Formula & Symmetry & System & Method & Remark & Result \\
\hline
PbZr0.25Ti0.75O3/CaZrO3 on AgTaO3(001) & - & - & an ML model of a dielectric-dependent hybrid with spin–orbit coupling & this method failed a lab check & barrier height for electrons going from PbZr$_{0.25}$Ti$_{0.75}$O$_3$ to CaZrO$_3$ 2.35 eV \\
a-MgO-Bi$_2$O$_3$-GeO$_2$ (molar ratio 66.7:14.9:18.4) & - & - & ML-r²SCAN+rVV10 & a learned potential made the glass & Young's modulus (Y) 84 GPa \\
Sn$_6$In$_3$Mg$_2$Sr$_5$Ba$_{12}$ & Pmc2$_1$ & - & ML-r2SCAN & - & formation energy from the elements -0.58 eV/atom \\
ordered Cs$_{0.8}$K$_{1.2}$NaZn$_2$H$_7$ & C2 & - & ML-r2SCAN & - & effective mass (holes) 2.45 m₀ \\
crystalline TaAlN2 on amorphous HfO2 & - & - & ML-r2SCAN & a learned potential made the glass; this method failed a lab check & WF_eff 3.94 eV \\
interface between Bi(0001) and ZnF$_2$(110) & - & - & ML-r²SCAN+rVV10 with HSE06 band edges & - & n-type SBH 0.74 eV \\
In$_{0.1875}$Al$_{0.6875}$Ga$_{0.125}$N/In$_{0.25}$Al$_{0.1875}$Ga$_{0.5625}$N on GaN(0001) & - & - & ML-HSE06 with spin–orbit coupling & this method failed a lab check & barrier height for holes going from In$_{0.1875}$Al$_{0.6875}$Ga$_{0.125}$N to In$_{0.25}$Al$_{0.1875}$Ga$_{0.5625}$N -0.38 eV \\
KNbO$_3$/Ca$_{0.5}$Ba$_{0.5}$HfO$_3$ on Ba$_{0.5}$Sr$_{0.5}$TiO$_3$(001) & - & - & an ML model of a dielectric-dependent hybrid with spin–orbit coupling & this method failed a lab check & barrier height for electrons going from KNbO$_3$ to Ba$_{0.5}$Ca$_{0.5}$HfO$_3$ 2.76 eV \\
(001) Au$_3$La$_4$Ge surface & Pmm2 & - & ML-r2SCAN & - & electron work function 2.54 eV \\
Si0.125Ge0.875/GaP0.5Sb0.5 on Sn(001) & - & - & ML-HSE06 with spin–orbit coupling & this method failed a lab check & barrier height for holes going from Si$_{0.125}$Ge$_{0.875}$ to GaP$_{0.5}$Sb$_{0.5}$ 0.33 eV \\
Bi$_6$Fe$_3$Cr$_2$YO$_{20}$ & P2$_1$ & - & ML-r²SCAN+U & without LO-TO splitting & maximum zone-center phonon frequency (no LO-TO splitting) 730 cm-1 \\
Co2VSi & Fm-3m & neutral Co vacancy, Co-rich & ML-r2SCAN & - & ΔE$_f$ 0.91 eV \\
amorphous Y51Al49 oxide & - & - & ML-r2SCAN & a learned potential made the glass & estimated bandgap with tail states 4.18 eV \\
HgZn2S3 & Fdd2 & - & ML-r2SCAN & - & total (electronic + ionic) dielectric constant 11.7 \\
(110) PuRbBr$_6$ surface & C2/m & - & ML-r²SCAN+rVV10 & - & IP 6.95 eV \\
NiAlLi$_{11}$As$_2$H$_{10}$ & P321 & - & ML-r2SCAN & - & estimated band gap E$_g$ 0.84 eV \\
ZrZn$_2$/Si(111) & - & - & ML-r²SCAN with HSE06 band edges & this method failed a lab check & n-type SBH 0.32 eV \\
PuCa$_2$NaF$_8$ & I4/mmm & - & ML-r²SCAN+U & - & estimated band gap E$_g$ 1.81 eV \\
Mg3HfO5 & C2/m & - & ML-HSE06 & - & optical permittivity ε$_{opt}$ 3.18 \\
(111) RuEu$_2$Ge$_3$ surface & Fmmm & - & ML-r2SCAN & - & electron work function 3.48 eV \\
Ni$_2$BeBa$_6$O$_9$ & Cc & - & ML-r²SCAN+U & without LO-TO splitting & maximum zone-center phonon frequency (no LO-TO splitting) 785 cm-1 \\
YLa$_6$P$_2$S$_3$ & C2/m & - & ML-r²SCAN+rVV10 & - & plasma energy ħω_p 2.66 eV \\
BaFe$_2$O$_7$Y$_2$ & R32 & - & ML-r²SCAN+U and HSE06 & - & total (electronic + ionic) dielectric constant 15.0 \\
interface between Co(0001) and ZnO(11$\bar{2}$0) & - & - & ML-r²SCAN+rVV10 with HSE06 band edges & - & n-type SBH 0.07 eV \\